These calculated values have been blurred a little, so none is exact.

With the approximate HSE06 functional, the complex binding energy (neutral defects, positive means attraction) for a W vacancy complexed with a C dopant on a S site in 2H-tungsten disulfide (P6$_3$/mmc, hexagonal) works out to about 1.89 eV.
Q: What is the approximate HSE06 complex binding energy (neutral defects, positive means attraction) for a Ta dopant on a Hf site complexed with a C dopant on an O site in baddeleyite-type hafnium oxide? A: 2.55 eV.
Result for H at an interstitial site complexed with a C-on-Si antisite in beta-silicon carbide, approximate HSE06 level, complex binding energy (neutral defects, positive means attraction): 2.66 eV.
Method: approximate HSE06; property: complex binding energy (neutral defects, positive means attraction); structure: an O vacancy complexed with an Al dopant on a Mg site in periclase (magnesium oxide); value: -0.18 eV.
[approximate HSE06] The complex binding energy (neutral defects, positive means attraction) for H at an interstitial site complexed with a C dopant on a Ga site in hexagonal gallium nitride is 3.70 eV.
In the case of a S dopant on an As site complexed with a Be dopant on a Ga site in CuAu-I ordered In$_{0.5}$Ga$_{0.5}$As (ordered mixed crystal), the complex binding energy (neutral defects, positive means attraction) from approximate HSE06 is 0.9 eV.
For reference, the approximate HSE06 complex binding energy (neutral defects, positive means attraction) for a Si vacancy complexed with a Mg dopant on a Si site in 4H-silicon carbide (remark: Mg_Si–v_Si(0) can rearrange into a lower defect; Mg_Si–v_Si can rearrange into a lower defect; v_Si can rearrange into a lower defect) is 1.29 eV.
Here the complex binding energy (neutral defects, positive means attraction) for a Si dopant on a Hf site complexed with an Al dopant on a Hf site in baddeleyite-type hafnium oxide is given by approximate HSE06 as about 0.95 eV.
In approximate HSE06, the complex binding energy (neutral defects, positive means attraction) associated with Si on Al's site next to Zn on Al's site in alpha-Al2O3 (R-3c) is 6.96 eV.
The table lists the approximate HSE06 complex binding energy (neutral defects, positive means attraction) for a S vacancy complexed with a F dopant on a S site in 2H-molybdenum disulfide as about 0.1 eV.
